Rough figures, taken from calculations and perturbed at random.

Based on approximate HSE06 with spin–orbit coupling, the electron barrier from the first layer into the second for an In0.3125Al0.4375Ga0.25N/GaN heterostructure on a (10−10) GaN substrate is estimated at 0.49 eV.
For Si/Si0.53125Ge0.4375Sn0.03125 on Si(001), approximate HSE06 with spin–orbit coupling gives the hole barrier from the first layer into the second as -0.59 eV.
With exchange and correlation described by approximate r2SCAN (VASP, relaxed, k points: 4), the shift of the electron barrier for Ga for Si in plane 3 (site 1, with 3 Ge and 1 Si as neighbours) at a contact of amorphous Ti0.50(Si,Ge)0.50 on Si0.5Ge0.5, sample 17 is about 0.48 eV.
The approximate r2SCAN+rVV10 with HSE06 band edges value of the conduction offset (film less substrate) for the cubic CaS(100)/tetragonal ZrO2(001) heterojunction is about 0.44 eV.
For the (La_Hf–Ta_Hf) defect complex in hafnium zirconate (Pc, modeled as an ordered alloy) (remark: the host may rearrange around La_Hf–Ta_Hf(+2); the host may rearrange around La_Hf(+1)), approximate HSE06 gives the binding energy (positive if they attract) (La_Hf(+1) + Ta_Hf(+1) → La_Hf–Ta_Hf(+2)) as about -0.05 eV.
Q: What is the approximate r2SCAN+rVV10 unrelaxed work of separation for the Ir(111)/1L-phosphorene junction (remark: the sheet didn't stay whole)? A: about 3.2 J/m².
In this work, the upper bound on the migration barrier (in all three dimensions) for Au migration by the interstitial mechanism in AlN (P63mc, wurtzite, charge -1) at the approximate r²SCAN level is 1.68 eV.
Turning to hexagonal BeO(0001)A grown on perovskite YScO3(110), the approximate r2SCAN+rVV10 work of separation amounts to about 2.81 J/m².
This section concerns Mo migration by the interstitial mechanism in ZnSe (F-43m, zinc-blende, charge +1, unpaired electrons: 1) (remark: The search reached its limit of time before it had tried every likely hop, so a lower path is likelier than usual; If the spin changes on the way, to 3 unpaired electrons, the barrier in r2SCAN could be as low as 0.98 eV; If the spin changes on the way, to 5 unpaired electrons, the barrier in r2SCAN could be as low as 0.67 eV), whose migration barrier (in all three dimensions) in approximate r²SCAN is 1.34 eV.
The approximate dielectric-dependent hybrid with spin–orbit coupling functional places the electron barrier from the first layer into the second for a SrSnxTi1−xO3 (x = 0.25)/LaxBi1−xScO3 (x = 0.5) heterostructure on a (001) La0.5Bi0.5ScO3 substrate (remark: this method failed a lab check: barrier for electrons) at 0.8 eV.
For the (F_O–F_O) defect complex in α-aluminium oxide, the binding energy (positive if they attract) (Fermi level at the valence band's top) expected from approximate HSE06 is -0.5 eV.
The short answer is that the approximate HSE06 binding energy (positive if they attract) (Y_Zr(0) + Y_Zr(+1) → Y_Zr–Y_Zr(+1)) for the (Y_Zr–Y_Zr) defect complex in hafnium zirconate (Pc, modeled as an ordered alloy) (remark: the host may rearrange around Y_Zr–Y_Zr(+1); the host may rearrange around Y_Zr(+1)) is about 0.81 eV.
The value we adopt for the approximate HSE06 segregation energy (from the interior of Al0.5Ga0.5As) of the Al0.5Ga0.5As/GaAs(001) heterojunction with an interfacial H interstitial (impurity sheet density 1.56×10¹⁴ cm⁻²) is 0.08 eV.
With approximate r²SCAN, the binding energy (positive if they attract) (Al_Hf(-1) + Ga_Hf(-1) → Al_Hf–Ga_Hf(-2)) for the (Al_Hf–Ga_Hf) defect complex in hafnium zirconate (Pc, modeled as an ordered alloy) is about 0.17 eV.
Here the upper bound on the migration barrier (in all three dimensions) for Ni_i diffusion in θ-aluminium oxide (+2 charge state, unpaired electrons: 2) is given by approximate r²SCAN as 1.1 eV.
In the approximate r²SCAN description of vacancy-assisted diffusion of substitutional Ga on Zr sites in monoclinic zirconium oxide (-5 charge state) (remark: The guest and the vacancy have formal charges of one sign, so they may repel, and be kept together only by the definition), the upper bound on the migration barrier (within the (1 0 0) plane) is 2.71 eV.
This section concerns vacancy-assisted diffusion of substitutional Ru on Au sites in fcc gold, whose activation energy of diffusion in approximate r²SCAN is about 2.0 eV.
